Estimated by a model fitted to DFT

palladium(111) on platinum silicide (210) | ML-predicted r2SCAN+rVV10 (remark: this method has passed no lab check, and failed one on pairs that react) | interfacial work of separation: 3.49 J m⁻²
La3TaO7(100) (Cmcm)/lanthanum aluminate (01-12) (R-3c) | ML-predicted r2SCAN+rVV10 | interfacial work of separation: 2.86 J m⁻²
Bi(0001) on SrMoO4(112) (scheelite structure) | ML-predicted r2SCAN+rVV10 (remark: this method failed a lab check: a work of adhesion's change between two substrates) | interfacial work of separation: 0.34 J m⁻²
yttrium disilicide (10-10) (P6/mmm)/AuZn(110) (Pm-3m) | ML-predicted r2SCAN+rVV10 | interfacial work of separation: 2.02 J m⁻²
Nb5N6(0001) (P6_3/mcm)/germanium(111) (Fd-3m) | ML-predicted r2SCAN+rVV10 (remark: this method failed a lab check: work of separation) | interfacial work of separation: 2.17 J m⁻²
TmAu(111) (Pm-3m)/lanthanum monoselenide (100) (Fm-3m) | ML-predicted r2SCAN+rVV10 | interfacial work of separation: 1.47 J m⁻²
P21/m TaSe3(001) on Pbam Y4C5(010) | ML-predicted r2SCAN+rVV10 | interfacial work of separation: 2 J m⁻²
osmium(10-11) (P6_3/mmc)/FeNi3(100) (Pm-3m) | ML-predicted r2SCAN+rVV10 | interfacial work of separation: 6 J m⁻²
Fm-3m YB12(110) on Pnma GeSe(001) | ML-predicted r2SCAN+rVV10 (remark: this method failed a lab check: work of separation) | interfacial work of separation: 1.2 J m⁻²
ytterbium(111) (Fm-3m)/molybdenum disulfide (0001) (P6_3/mmc) | ML-predicted r2SCAN+rVV10 (remark: this method failed a lab check: work of separation) | interfacial work of separation: 1.36 J m⁻²
Pd3B(001) (Pnma)/Ba3SnO(100) (Pm-3m) | ML-predicted r2SCAN+rVV10 | interfacial work of separation: 2.14 J m⁻²
HfW2(111) (Fd-3m)/boron nitride (110) (F-43m) | ML-predicted r2SCAN+rVV10 (remark: this method failed a lab check: work of separation) | interfacial work of separation: 3.09 J m⁻²
nickel(001) on osmium dioxide (101) | ML-predicted r2SCAN+rVV10 (remark: this method has passed no lab check, and failed one on pairs that react) | interfacial work of separation: 3.11 J m⁻²
strontium hydride bromide (001) (P4/nmm)/barium orthotitanate (10-1) (P2_1/c) | ML-predicted r2SCAN+rVV10 | interfacial work of separation: 0.56 J m⁻²
scandium monosilicide (010) (Cmcm)/RbLuSe2(10-14) (R-3m) | ML-predicted r2SCAN+rVV10 (remark: this method failed a lab check: work of separation) | interfacial work of separation: 0.95 J m⁻²
cobalt(100) (Fm-3m)/tungsten diselenide (0001) (P6_3/mmc) | ML-predicted r2SCAN+rVV10 (remark: this method failed a lab check: work of separation) | interfacial work of separation: 1.05 J m⁻²
iron(100) (Im-3m)/magnesium oxide (100) (Fm-3m) | ML-predicted r2SCAN+rVV10 (remark: this method failed a lab check: work of separation) | interfacial work of separation: 2.32 J m⁻²
Cmcm LaRh(111) on Fm-3m SrF2(110) | ML-predicted r2SCAN+rVV10 (remark: this method failed a lab check: work of separation) | interfacial work of separation: 0.81 J m⁻²
TmAu(111) (Pm-3m)/MgBe2N2(0001) (P-3m1) | ML-predicted r2SCAN+rVV10 (remark: this method failed a lab check: work of separation) | interfacial work of separation: 1.29 J m⁻²
yttrium scandate (001) (Pnma)/manganese(II) fluoride (100) (P4_2/mnm) | ML-predicted r2SCAN+rVV10 | interfacial work of separation: 1.76 J m⁻²
Al(001) on Li2O(110) (antifluorite structure) | ML-predicted r2SCAN+rVV10 (remark: this method failed a lab check: a work of adhesion's change between two substrates) | interfacial work of separation: 1.46 J m⁻²
boron phosphide (110) (F-43m)/zinc sulfide (100) (F-43m) | ML-predicted r2SCAN+rVV10 | interfacial work of separation: 1.17 J m⁻²
P-3m1 ZrTe2(0001) on I41/amd ThSiO4(110) | ML-predicted r2SCAN+rVV10 (remark: this method failed a lab check: work of separation) | interfacial work of separation: 0.27 J m⁻²
titanium carbide (100) (Fm-3m)/HoAuSn(110) (F-43m) | ML-predicted r2SCAN+rVV10 (remark: this method failed a lab check: work of separation) | interfacial work of separation: 2 J m⁻²
YRh2(110) (Fd-3m)/scandium(III) sulfide (001) (Fddd) | ML-predicted r2SCAN+rVV10 (remark: this method failed a lab check: work of separation) | interfacial work of separation: 1.94 J m⁻²
Cu3Sn(100) (Pmmn)/HfRu(110) (Pm-3m) | ML-predicted r2SCAN+rVV10 | interfacial work of separation: 3.28 J m⁻²
tantalum phosphide (101) (I4_1md)/cadmium cyanamide (11-20) (R-3m) | ML-predicted r2SCAN+rVV10 (remark: this method failed a lab check: work of separation) | interfacial work of separation: 1.26 J m⁻²
copper(100) (Fm-3m)/tin(100) (I4_1/amd) | ML-predicted r2SCAN+rVV10 | interfacial work of separation: 2.07 J m⁻²
P63/m Ti3Se4(11-20) on Fm-3m Th(100) | ML-predicted r2SCAN+rVV10 | interfacial work of separation: 1.75 J m⁻²
TaRu(110) (P4/mmm)/discandium carbide (0001) (P-3m1) | ML-predicted r2SCAN+rVV10 | interfacial work of separation: 3.53 J m⁻²
titanium aluminide (101) on zirconium nitride (001) | ML-predicted r2SCAN+rVV10 (remark: this method has passed no lab check, and failed one on pairs that react) | interfacial work of separation: 2.29 J m⁻²
TiW(111) (Fd-3m) [bcc (111)]/dysprosium(10-10) (P6_3/mmc) | ML-predicted r2SCAN+rVV10 | interfacial work of separation: 3.55 J m⁻²